RbSb [P21/c], (011) surface; ML-r2SCAN+rVV10; surface energy per unit area: 0.26 J m-2
rhombohedral BaUO4 [#166]; ML-r2SCAN+U; CBM effective mass: 6.5 m_e
triclinic MgSi2P4Pb4S17 [#2]; ML-r2SCAN+rVV10; incompressibility: 28.3 GPa
KNiCl3 [P63/mmc], (10-10) surface, from the bulk band edges; ML-hybrid DFT (HSE06); valence band maximum below the vacuum level: 6.94 eV